ML-r²SCAN+rVV10 predicts that triclinic Sb3AsH24C28N12 (P-1) has an electron band mass of 4.9 mₑ.

ML-r²SCAN predicts that Zr3Ir on a-SiO2 (remark: a learned potential made the glass) has an unrelaxed work of separation of 2.80 J m⁻².

ML-r²SCAN+rVV10 with HSE06 band edges gives P4/mmm Ba2Nb5O9(001) on P4/nmm AgLaOS(102) (remark: this method failed a lab check) a φBn of 0.38 eV.

ML-RPBE predicts that the (001) surface plane of orthorhombic HfScNi2 (Pmmn) has a RPBE adsorption energy of S of -2.59 eV.

ML-r²SCAN predicts that AlHf3N2 (P63/mmc) (remark: without LO-TO splitting) has a highest Γ-point phonon frequency of 545 1/cm.

ML-r²SCAN+rVV10 with HSE06 band edges gives P42/mnm RuO2(110) on Fm-3m CaS(100), fit 2 (remark: this method failed a lab check) a φBn of 2.53 eV.

ML-r²SCAN+rVV10 predicts that W2Se3S (P-6m2) (temperature: 300) has an isotropic average of the lattice thermal conductivity tensor at 300 K without isotopic disorder (phonon Boltzmann equation, r2SCAN meta-GGA) of 66 W m-1 K-1.

ML-HSE06 gives tetragonal Mg7Zn2B2O12 (I4/mmm) an estimated band gap of 4.65 eV.

ML-r²SCAN+rVV10 gives the Mg(0001)/single-layer SnSe2 contact an unrelaxed work of separation W_sep of 6.53 J m⁻².

ML-r²SCAN predicts that RhIn on top of AlGaAs2(001) has an interfacial energy σ of 0.83 J m⁻².

ML-HSE06 gives monoclinic Cs2MnV2HF15 (P21/c) an estimated band gap of 3.47 eV.

ML-r²SCAN gives orthorhombic Hf6TaNi5 (Cmmm) a Drude plasma frequency of 3.53 eV.

ML-r²SCAN with HSE06 band edges gives Zn vacancy in Zn4TeS3 (P-43m) (in the growth that favours it most) (remark: further charges may be stable) a formation energy with the Fermi level at midgap of 1.24 eV.

ML-HSE06 with spin–orbit coupling gives the Al0.4375Ga0.5625P0.6875Sb0.3125–In0.625Ga0.375As0.1875P0.8125 heterointerface grown on Ge(110) (remark: this method failed a lab check) a VBM of the first layer relative to the second layer of 0.23 eV.

ML-r²SCAN gives tetragonal Ti5Mn4Ru (P4/mmm) a Drude plasma frequency of 4.07 eV.

ML-HSE06 predicts that triclinic potassium orthogermanate (P-1) has an estimated band gap of 4.57 eV.

ML-r²SCAN+rVV10 gives a-Ge12.2Sn12.6Si5.4La3.7O66 (remark: a learned potential made the glass) an elastic modulus (E) of 82 GPa.

ML-r²SCAN with HSE06 band edges gives C on Al's site in Al4SnC4 (P63mc) (in the growth that favours it most) (remark: further charges may be stable) a formation energy with the Fermi level at midgap of 2.72 eV.

ML-r²SCAN gives monoclinic Au5Zn4 (C2/m) a Drude plasma frequency of 7.57 eV.

ML-r²SCAN+rVV10 predicts that the (110) surface plane of downeyite (selenious anhydride) has an E_vac − E_VBM of 7.89 eV.

ML-r²SCAN+rVV10 predicts that a Fm-3m SrO(100)/Pm-3m YbHg(100) junction (remark: this method failed a lab check) has a work of separation of 1.09 J m⁻².

ML-HSE06 gives triclinic Ta2WMo2O14 (P-1) an estimated band gap of 3.22 eV.

ML-r²SCAN gives the v(P)[0] defect in tetragonal Ca10Ta5Si2Ge4AsP2 (I4/mcm) (P-rich chemical potentials) an E_form of 4.30 eV.

ML-HSE06 on a learned potential's paths gives gold vacancy hopping in orthorhombic BaGdAuTe3 (Cmcm) (ion charge: 1, path: the easiest) a migration barrier of 1.25 eV.

ML-GW (G0W0 from HSE06) predicts that orthorhombic BaNaSrIn3N3 (Cmcm) has an estimated band gap of 0.12 eV.

ML-HSE06 gives monoclinic ordered In0.5Al0.5I2 (P21/m) an estimated band gap of 3.56 eV.

ML-r²SCAN+rVV10 gives a-ITZO (Zn:Sn:In = 69:20:11) (remark: a learned potential made the glass) a formation energy relative to the pure elements of -1.63 eV/atom.

ML-r²SCAN predicts that amorphous Fe60Ba21P19 (remark: a learned potential made the glass) has a density of 5.63 g/cm^3.

ML-r²SCAN+rVV10 predicts that triclinic C14H8Ag2N8 (P-1) has an electron band mass of 3.8 mₑ.

ML-r²SCAN+rVV10 predicts that monoclinic Sr3In2As4 (C2/c) (remark: without LO-TO splitting) has a highest Γ-point phonon frequency of 221 1/cm.

ML-r²SCAN gives the (132) surface plane of orthorhombic MnIrSn (Cmcm) a specific surface energy of 1.27 J m⁻².

ML-r²SCAN+rVV10 gives rhombohedral CeAgTeS (R-3m) (remark: without LO-TO splitting) a highest Γ-point phonon frequency of 251 1/cm.